Values estimated by a neural network (not first-principles results):

Nd$_{2}$BaS$_{4}$ [Pnma] | ML-HSEsol (remark: without LO-TO splitting) | ω$_{max}$(Γ): 323 1/cm